{"compound": "Ca₂Fe₂GeSi", "space_group": "P6̄m2", "method": "ML-r2SCAN", "single-crystal elastic constant C44 [GPa]": 34.7}
{"compound": "Ba₄NZn", "space_group": "I4₁/a", "method": "ML-r2SCAN", "single-crystal elastic constant C44 [GPa]": 6.9}
{"compound": "Co₂Nb₁₂Ta₉Zn₈Zr₁₃", "space_group": "R3m", "method": "ML-r2SCAN", "single-crystal elastic constant C44 [GPa]": 49.4}
{"compound": "CuHfRhSc", "space_group": "F4̄3m", "method": "ML-r2SCAN", "single-crystal elastic constant C44 [GPa]": 50.5}
{"compound": "AsP₃Pd₈Te₄", "space_group": "R3̄m", "method": "ML-r2SCAN+rVV10", "single-crystal elastic constant C44 [GPa]": 21.3}
{"compound": "HfScZn₄", "space_group": "F4̄3m", "method": "ML-r2SCAN", "single-crystal elastic constant C44 [GPa]": 71.8}
{"compound": "NbSbO5", "space_group": "P4/nmm", "method": "ML-r2SCAN", "single-crystal elastic constant C44 [GPa]": 53.5}
{"compound": "Ir₆WZn", "space_group": "P3̄m1", "method": "ML-r2SCAN", "single-crystal elastic constant C44 [GPa]": 182.4}
{"compound": "CaCd₂GdMg₂", "space_group": "P3̄m1", "method": "ML-r2SCAN", "single-crystal elastic constant C44 [GPa]": 23.8}
{"compound": "AlDy₂O₆V", "space_group": "P2₁/c", "method": "ML-r2SCAN+U", "single-crystal elastic constant C44 [GPa]": 117.2}
{"compound": "BePtSe₃", "space_group": "R32", "method": "ML-r2SCAN", "single-crystal elastic constant C44 [GPa]": 28.8}
{"compound": "CS₅V₄", "space_group": "Fm3̄m", "method": "ML-r2SCAN+rVV10", "single-crystal elastic constant C44 [GPa]": 58.0}
{"compound": "Cs₇Rb", "space_group": "Fm3̄m", "method": "ML-r2SCAN", "single-crystal elastic constant C44 [GPa]": 5.1}
{"compound": "AlCuMg₂", "space_group": "P2₁/m", "method": "ML-r2SCAN", "single-crystal elastic constant C44 [GPa]": 40.1}
{"compound": "Cr₈MoTaV₂", "space_group": "Pn3̄m", "method": "ML-r2SCAN", "single-crystal elastic constant C44 [GPa]": 82.3}
{"compound": "HO₂Rh", "space_group": "P6₃/mmc", "method": "ML-r2SCAN", "single-crystal elastic constant C44 [GPa]": 27.4}